# Machine-learning estimates for known or invented materials (not simulated directly)

[ML-r²SCAN+rVV10] a-Ge57Te36Si7 (remark: a learned potential made the glass): energy of formation ΔEf = 0.11 eV/atom
[ML-r²SCAN+rVV10] amorphous Sn83Ge10Zr7 oxide (remark: a learned potential made the glass): energy of formation ΔEf = -1.85 eV/atom
[ML-r²SCAN+rVV10] amorphous B43Zr44Se13 at 2.050 g/cm³ (remark: a learned potential made the glass): energy of formation ΔEf = -0.62 eV/atom
[ML-r²SCAN+rVV10] a-Ta2O5-TiO2-La2O3 (34.9 mol% Ta2O5 and 20.2 mol% La2O3, balance TiO2) (remark: a learned potential made the glass): energy of formation ΔEf = -3.34 eV/atom
[ML-r²SCAN+rVV10] a-Si0.96Mg0.04O0.88N0.72 (remark: a learned potential made the glass): energy of formation ΔEf = -2.00 eV/atom
[ML-r2SCAN meta-GGA] amorphous W55Ga23Fe14B8 (remark: a learned potential made the glass): energy of formation ΔEf = 0.28 eV/atom
[ML-r²SCAN+rVV10] amorphous Nb2O5-doped HfO2 (5.8 mol% Nb2O5) (remark: a learned potential made the glass): energy of formation ΔEf = -3.63 eV/atom
[ML-r²SCAN+rVV10] amorphous Si86La14 oxide (remark: a learned potential made the glass): energy of formation ΔEf = -3.08 eV/atom
[ML-r²SCAN+rVV10] amorphous Y77B14Zr9 oxide (remark: a learned potential made the glass): energy of formation ΔEf = -3.67 eV/atom
[ML-r2SCAN meta-GGA] Zr0.5Fe0.5 metallic glass (remark: a learned potential made the glass): energy of formation ΔEf = 0.09 eV/atom
[ML-r²SCAN+rVV10] amorphous Al30Si28Ti26B16 oxide (remark: a learned potential made the glass): energy of formation ΔEf = -3.03 eV/atom
[ML-r2SCAN meta-GGA] amorphous Fe74W15B11 (remark: a learned potential made the glass): energy of formation ΔEf = 0.19 eV/atom
[ML-r²SCAN+rVV10] a-In2O3-GeO2 (40 mol% GeO2, balance In2O3) (remark: a learned potential made the glass): energy of formation ΔEf = -1.78 eV/atom
[ML-r²SCAN+rVV10] amorphous Ta42Hf31Fe27 oxide (remark: a learned potential made the glass): energy of formation ΔEf = -3.07 eV/atom
[ML-r²SCAN+rVV10] amorphous Al61Sr31B8 oxynitride with 47% N (remark: a learned potential made the glass): energy of formation ΔEf = -2.27 eV/atom
[ML-r²SCAN+rVV10] amorphous Al60B23Hf11Si6 oxide (remark: a learned potential made the glass): energy of formation ΔEf = -3.11 eV/atom
[ML-r²SCAN+rVV10] a-In2O3-SiO2-Ga2O3 (36.1 mol% SiO2 and 9 mol% Ga2O3, balance In2O3) (remark: a learned potential made the glass): energy of formation ΔEf = -2.10 eV/atom
[ML-r²SCAN+rVV10] a-Se44Al36Te20 (remark: a learned potential made the glass): energy of formation ΔEf = -0.66 eV/atom
[ML-r²SCAN+rVV10] a-Ta0.77Hf0.23O1.92N0.31 (remark: a learned potential made the glass): energy of formation ΔEf = -2.93 eV/atom
[ML-r²SCAN+rVV10] a-Si0.67N0.33 (density 2.586 g/cm³) (remark: a learned potential made the glass): energy of formation ΔEf = -0.44 eV/atom
[ML-r²SCAN+rVV10] a-Te54Ge38Se8 (remark: a learned potential made the glass): energy of formation ΔEf = 0.03 eV/atom
[ML-r²SCAN+rVV10] a-HfO2-La2O3-Ta2O5 (19.6 mol% La2O3 and 7 mol% Ta2O5, balance HfO2) (remark: a learned potential made the glass): energy of formation ΔEf = -3.70 eV/atom
[ML-r²SCAN+rVV10] a-Si0.57C0.18N0.25 (density 2.938 g/cm³) (remark: a learned potential made the glass): energy of formation ΔEf = -0.29 eV/atom
[ML-r²SCAN+rVV10] a-Si0.56N0.44 (density 2.156 g/cm³) (remark: a learned potential made the glass): energy of formation ΔEf = -0.61 eV/atom